# Predictions of a model fitted to DFT for real and hypothetical materials

When an IrTe2 contact to WSe2 monolayer is calculated with ML-r²SCAN+rVV10 with HSE06 band edges (remark: this method failed a lab check), the electron Schottky barrier is 1.2 eV.

We ran ML-r²SCAN+rVV10 with HSE06 band edges on a VN(100) contact to MoSi2N4 monolayer (remark: this method failed a lab check) and found that its electron Schottky barrier is 0.2 eV.

When an Y(0001) contact to WSSe monolayer (S side down) is calculated with ML-r²SCAN+rVV10 with HSE06 band edges (remark: this method failed a lab check), the electron Schottky barrier is 0.6 eV.

We ran ML-r²SCAN+rVV10 with HSE06 band edges on a Ni(110) contact to HfSe2 monolayer (remark: this method failed a lab check) and found that its electron Schottky barrier is 0.3 eV.

When a Ru(11-20) contact to MoSSe monolayer (S side down) is calculated with ML-r²SCAN+rVV10 with HSE06 band edges (remark: this method failed a lab check), the electron Schottky barrier is 0.8 eV.

We ran ML-r²SCAN+rVV10 with HSE06 band edges on a VTe2 contact to ZrSe2 monolayer (remark: this method failed a lab check) and found that its electron Schottky barrier is 0.2 eV.

We ran ML-r²SCAN+rVV10 with HSE06 band edges on monolayer α-In2Se3 (tetrahedral In down) on Ru(0001) (remark: this method failed a lab check) and found that its electron Schottky barrier is 0.1 eV.

When a TiC(100) contact to antimonene monolayer is calculated with ML-r²SCAN+rVV10 with HSE06 band edges (remark: this method failed a lab check), the electron Schottky barrier is 0.9 eV.

We ran ML-r²SCAN+rVV10 with HSE06 band edges on monolayer MoSi2N4 on ZrTe2 (remark: this method failed a lab check) and found that its electron Schottky barrier is 1.4 eV.

We ran ML-r²SCAN+rVV10 with HSE06 band edges on a Re(10-10) contact to TiS3 monolayer (remark: this method failed a lab check) and found that its electron Schottky barrier is 0.1 eV.

When a Nb(110) contact to ZrS3 monolayer is calculated with ML-r²SCAN+rVV10 with HSE06 band edges (remark: this method failed a lab check), the electron Schottky barrier is 0.0 eV.

When a Sb(01-12) contact to SnSe2 monolayer is calculated with ML-r²SCAN+rVV10 with HSE06 band edges (remark: this method failed a lab check), the electron Schottky barrier is 0.1 eV.

We ran ML-r²SCAN+rVV10 with HSE06 band edges on a ZrSiSe contact to MoTe2 monolayer (remark: this method failed a lab check) and found that its electron Schottky barrier is 1.2 eV.

When a ZrSiS contact to HfSe2 monolayer is calculated with ML-r²SCAN+rVV10 with HSE06 band edges (remark: this method failed a lab check), the electron Schottky barrier is 0.3 eV.

When monolayer PbI2 on In(001) is calculated with ML-r²SCAN+rVV10 with HSE06 band edges (remark: this method failed a lab check), the electron Schottky barrier is -0.2 eV.

We ran ML-r²SCAN+rVV10 with HSE06 band edges on a Pd(111) contact to ZrS3 monolayer (remark: this method failed a lab check) and found that its electron Schottky barrier is 0.4 eV.